Ni2ZrTeO6 (R3) by ML-r2SCAN+U shifted to the HSE06 gap => birefringence value (Δn) at λ = 589 nm 0.063
CsLiPbO3 (#11) by ML-r2SCAN shifted to the HSE06 gap => birefringence value (Δn) at λ = 589 nm 0.140
CaMgBa2Br8 (#65) by ML-r2SCAN+U shifted to the HSE06 gap => birefringence value (Δn) at λ = 589 nm 0.032
Mg5Mn3O12F (#176) by ML-r2SCAN+U shifted to the HSE06 gap => birefringence value (Δn) at λ = 589 nm 0.0130
C13H13N3O6 (P-1) by ML-r2SCAN+rVV10 shifted to the HSE06 gap => birefringence value (Δn) at λ = 589 nm 0.51
CsKCaMg4P4 (Cmc21) by ML-r2SCAN shifted to the HSE06 gap => birefringence value (Δn) at λ = 589 nm 0.050
KCa2Cd2As3 (#62) by ML-r2SCAN+rVV10 shifted to the HSE06 gap => birefringence value (Δn) at λ = 589 nm 0.197
Cs2PbF6 (#164) by ML-r2SCAN shifted to the HSE06 gap => birefringence value (Δn) at λ = 589 nm 0.0216